ML-r2SCAN gives Sr$_2$VO$_3$(AsO$_4$) (space group #8) a static ε$_r$ of 7.9. ML-r2SCAN+U and HSE06 predicts that LiMnCl3·2H2O (space group P-1) has a static ε$_r$ of 6.7. ML-r2SCAN gives Tl2Ta3Cl9 (space group C2/m) a static ε$_r$ of 9.6. ML-HSE06 gives Ca$_2$AlGeP (space group #11) a static ε$_r$ of 20.7. ML-r2SCAN predicts that ZnSb$_2$PO$_7$ (space group #166) has a static ε$_r$ of 18.8. ML-r2SCAN+rVV10 predicts that ordered Mg$_{0.75}$Zn$_{0.25}$Se (space group #215) has a static ε$_r$ of 7.2. ML-r2SCAN gives CsMgPO4 (space group P21/c) a static ε$_r$ of 6.47. ML-r2SCAN and r2SCAN+rVV10 predicts that V4H5NaO2 (space group C2/c) has a static ε$_r$ of 9.9. ML-r2SCANh gives Y$_3$Al$_2$GaO$_9$ (space group #3) a static ε$_r$ of 18.3. ML-r2SCAN and r2SCAN+rVV10 predicts that Cu$_3$AgP$_8$ (space group #1) has a static ε$_r$ of 14.5. ML-r2SCAN and HSE06 gives CaCu$_3$Ga$_2$Sb$_2$O$_{12}$ (space group #201) a static ε$_r$ of 14.6. ML-r2SCAN gives BaSnV$_2$O$_8$ (space group #12) a static ε$_r$ of 10.6.